* Ag13Cd3 (Amm2): ML-r2SCAN second-order elastic constant C66 30.8 GPa
* CuFeO(NO4) (R-3): ML-r²SCAN+U longitudinal wave speed cL 5.19 km s⁻¹
* Li2Mg2AsP (P-6m2): ML-r²SCAN+rVV10 valence-band density-of-states effective mass 1.42 m0
* ScLiSe2 (Pnma): ML-r2SCAN TD 312 K
* EuLa2O4F (P4/mmm): ML-r²SCAN shifted to the HSE06 gap direct-transition absorption onset at α = 1 × 10⁴ cm⁻¹ 4.13 eV
* Sr2Sb2O5 (P42/m), at 300 K: ML-r2SCAN median free path ℓ of the phonons that carry heat 22.9 nm
* Ca2Au3Ga4Sn (P-4m2): ML-r2SCAN bulk resistivity times mean free path along the axis where the product is largest 21.6 ×10⁻¹⁶ Ω m²
* La2Ni3Zn4In (P-4m2): ML-r2SCAN absorptance averaged over the solar spectrum in the opaque limit 35.1 %
* YPdPtIn (F-43m): ML-r2SCAN E_coh (SOC) 4.84 eV/atom
* SnSeS (R-3m): ML-r²SCAN+rVV10 estimated minimum direct band gap 1.34 eV
* U2HgP4 (Cmm2): ML-r²SCAN+rVV10 magnitude of the spin polarisation P at the Fermi energy 1.3 %
* Ba2Ga2O5 (P-1): ML-r2SCAN estimated minimum direct band gap 3.57 eV
* C2H8N2O2Zn2 (Cmc2_1): ML-r²SCAN+rVV10 shifted to the HSE06 gap direct-transition absorption onset at α = 1 × 10⁴ cm⁻¹ 5.36 eV
* AgZn6In (Pmm2): ML-r2SCAN mean interband ε″ (800–2500 nm) 58.0
* Ba3SrMn4Cu4Mo4O24 (F-43m): ML-r²SCAN+U shifted to the HSE06 gap estimated E_onset − Eg 0.088 eV
* PaTl5Sn3S14 (P2_1/m): ML-r²SCAN+rVV10 energy offset between the first and second valence bands 0.020 eV